{"formula": "rhombohedral BaThAlSb3", "sg": "R-3m", "case": "temperature: 300 K", "xc": "ML-r2SCAN", "lattice thermal conductivity in 100 nm grains [W/(m K)]": 2.20}
{"formula": "Cs3MgTiBr9", "sg": "C2/c", "case": "at 300 K", "xc": "ML-r2SCAN", "lattice thermal conductivity in 100 nm grains [W/(m K)]": 0.364}